# Machine-learning estimates for materials that may not exist (not first-principles results)

ML-r2SCAN predicts that HfAg2O8 [R-3c] has an electronic permittivity of 7.1.
ML-r2SCAN gives NaCsO [Cmce] an electronic permittivity of 3.5.
ML-r2SCAN gives SnMgBi₂O₆ [R3] an electronic permittivity of 5.2.
ML-r2SCAN predicts that Zn3RuS2O9 [P1] has an electronic permittivity by r2SCAN of 3.6.
ML-r²SCAN and HSE06 predicts that Y2Ca(SO4)2(PtO3)2 [P-1] has an electronic permittivity of 3.5.
ML-r2SCAN gives C₂H₆N₆ [P4₂/mnm] an electronic permittivity by r2SCAN of 2.5.
ML-r2SCAN gives La₂Mg₂Te₅Mo₂Se₆ [I4̄2m] an electronic permittivity by r2SCAN of 10.
ML-HSE06 predicts that ZrCaSm₂O₆ [P2₁/c] has an electronic permittivity of 3.9.
ML-r2SCAN gives SrPO₃F [P2₁/c] an electronic permittivity by r2SCAN of 2.5.
ML-r2SCAN gives Ca2Nb2O7 [Cmcm] an electronic permittivity by r2SCAN of 4.6.
ML-r2SCAN predicts that ZnLi₆Br₈ [Fm3̄m] has an electronic permittivity by r2SCAN of 3.3.
ML-HSE06 predicts that CoSrZnVO6 [P1] has an electronic permittivity of 4.4.
ML-r²SCAN and r²SCAN+rVV10 predicts that AgLaSe₂ [P2₁/c] has an electronic permittivity of 9.
ML-r2SCAN gives Ti₂ThSe₆ [P1] an electronic permittivity by r2SCAN of 12.
ML-r2SCAN gives ZnCd₂Hg₂Se₅ [C2] an electronic permittivity by r2SCAN of 9.
ML-HSE06 predicts that Mg₂P₂O₇ [C2/c] has an electronic permittivity of 2.5.
ML-r2SCAN predicts that Ti₃Ca₂₄SiO₃₂ [Pm3̄m] has an electronic permittivity by r2SCAN of 3.5.
ML-HSE06 gives UH12Se8O6 [P-1] an electronic permittivity of 4.0.
ML-HSE06 gives Ba3NiNb2O9 [C2/m] an electronic permittivity of 4.6.
ML-HSE06, on the structure from r²SCAN predicts that CuCsO₂ [Cmcm] has an electronic permittivity in HSE06 of 3.3.
ML-HSE06 predicts that Na2Ti3O7 [P21/m] has an electronic permittivity of 3.8.
ML-r2SCAN predicts that AuCdRbSe₂ [Cmme] has an electronic permittivity of 5.4.
ML-r²SCAN and r²SCAN+rVV10 predicts that Ge₄SnS₆ [Cc] has an electronic permittivity of 7.9.
ML-r2SCAN gives SrCoGaTiO6 [P1] an electronic permittivity by r2SCAN of 4.9.